Predictions of a model fitted to DFT for possibly hypothetical materials (not simulated directly).

Within ML-r²SCAN+rVV10 with HSE06 band edges, Mg2NF(001) covered by magnesium antimonate (001) is found to have a valence offset (film less substrate) of -1.44 eV. Within ML-r²SCAN+rVV10 with HSE06 band edges, CaCd2P2(0001) covered by GST(0001) is found to have a valence offset (film less substrate) of -0.28 eV. AlGaN2(010) [wurtzite (10-10)] covered by InGaO3(0001), fit 2 was studied in ML-r²SCAN+rVV10 with HSE06 band edges, where its valence offset (film less substrate) equals -1.23 eV. Within ML-r²SCAN+rVV10 with HSE06 band edges, calcium hydride (011) covered by InSbS3(001) is found to have a valence offset (film less substrate) of -0.04 eV. V2MoO8(010) covered by SrNiF6(10-10) was studied in ML-r²SCAN+rVV10 with HSE06 band edges, where its valence offset (film less substrate) equals -2.48 eV. Within ML-r²SCAN+rVV10 with HSE06 band edges, barium orthovanadate (0001) covered by copper gallium telluride (103) is found to have a valence offset (film less substrate) of 2.03 eV. antimony selenide (100) covered by antimony telluride (0001) was studied in ML-r²SCAN+rVV10 with HSE06 band edges, where its valence offset (film less substrate) equals 0.64 eV. Within ML-r²SCAN+rVV10 with HSE06 band edges, Ga2AsP(100) [zincblende (110)] covered by dysprosium chloride (001) (remark: 4f levels left out) is found to have a valence offset (film less substrate) of -3.39 eV. Fm-3m Tl2PtCl6(111) on R-3m RbHoO2(0001), fit 2 was studied in ML-r²SCAN+rVV10 with HSE06 band edges (remark: 4f levels left out), where its valence offset (film less substrate) equals -1.48 eV. Within ML-r²SCAN+rVV10 with HSE06 band edges, Fm-3m NaH(100) on P63/mmc LiNbO2(0001) is found to have a valence offset (film less substrate) of -2.48 eV. Within ML-r²SCAN+rVV10 with HSE06 band edges, indium phosphide (110) covered by calcium oxide (100) is found to have a valence offset (film less substrate) of -1.46 eV. Within ML-r²SCAN+rVV10 with HSE06 band edges, aluminum nitride (10-10) covered by cesium azide (100) is found to have a valence offset (film less substrate) of -0.85 eV. Within ML-r²SCAN+rVV10 with HSE06 band edges, strontium titanate (100) covered by bismuth telluride (0001) is found to have a valence offset (film less substrate) of 1.34 eV. Within ML-r²SCAN+rVV10 with HSE06 band edges, P21/c Ba3As14(010) on Fd-3m CoAl2O4(100) is found to have a valence offset (film less substrate) of 1.56 eV. Within ML-r²SCAN+rVV10 with HSE06 band edges, zirconium disulfide (0001) covered by lithium oxide (111) is found to have a valence offset (film less substrate) of 0.43 eV. Fm-3m BaO(100) on I41/amd TiO2(101) was studied in ML-r²SCAN+rVV10 with HSE06 band edges, where its valence offset (film less substrate) equals 2.74 eV.